Surrogate-model predictions

R-3m RbDyO2(0001) on Pnma TaVO5(010) by estimated r2SCAN+rVV10 → work of interfacial separation 0.63 J/m²
Pnma PdGe(011) on Fdd2 Y3Ge5(011) by estimated r2SCAN+rVV10 → work of interfacial separation 1.73 J/m²
P-3m1 SrZn2P2(0001) on P-3m1 MgBe2N2(0001) by estimated r2SCAN+rVV10 → work of interfacial separation 0.61 J/m²
Fe(110) on LaAlO3(10−10) (rhombohedral perovskite structure) by estimated r2SCAN+rVV10 (remark: this method failed a lab check: a work of adhesion's change between two substrates) → work of separation (WoS) 1.27 J/m²